Approximate values from a learned model for possibly hypothetical materials (not first-principles results).

Q: What does ML-r2SCAN give for Ge$_2$Mn$_4$Sr (I4/mcm)?
A: The shear modulus is 41.3 GPa.

Task: estimate the ML-r²SCAN+rVV10 result for SiGeSe in bilayer form (remark: this method failed a lab check).
Answer: work of separation 0.278 J/m²

Q: What does ML-r2SCAN give for a stack with a mixed oxide of dysprosium (50%) and silicon (50%) between amorphous SiO$_2$ and amorphous HfO$_2$ (remark: a learned potential made the glass; this method failed a lab check; the HfO2 is largely crystalline)?
A: The threshold shift is -0.239 V.

Task: estimate the ML-r2SCAN result for Ir$_2$MgPd$_{10}$ (Cmcm).
Answer: plasma frequency 3.56 eV

Task: estimate the ML-HSE06 result for Ag$_3$F$_6$Mn (P2$_1$/c).
Answer: predicted band gap 2.62 eV

Q: What does ML-r²SCAN+rVV10 give for K(110) on SnO2(100) (rutile structure) (remark: this method failed a lab check)?
A: The work of separation is 1.31 J/m².

Task: estimate the ML-r²SCAN+rVV10 result for Au(111) on Ba$_3$As$_2$O$_8$(0001), coincidence cell 4 (remark: this method failed a lab check).
Answer: work of separation 0.45 J/m²

Q: What does ML-r2SCAN give for O$_9$ScV$_3$ (I4/mcm)?
A: The static permittivity is 13.2.

Q: What does ML-r²SCAN, from the Fermi surface give for Ag$_7$Al$_3$GaLa$_2$ (Cmcm)?
A: The mean plasma frequency is 3.60 eV.

Task: estimate the ML-r²SCAN+rVV10 result for ZnO-In$_2$O$_3$-Ga$_2$O$_3$-SnO$_2$ glass (10.7 mol% In$_2$O$_3$, 8.3 mol% Ga$_2$O$_3$ and 6 mol% SnO$_2$, balance ZnO) (remark: a learned potential made the glass).
Answer: density 5.89 g/cm³

Q: What does ML-r2SCAN give for BrClF$_8$Rb$_2$ (C2/c) (300 K)?
A: The isotopically pure lattice thermal conductivity is 0.66 W/(m K).

Q: What does ML-r2SCAN give for La12Ga2Co3C4 (Cm)?
A: The predicted band gap is 0.00 eV.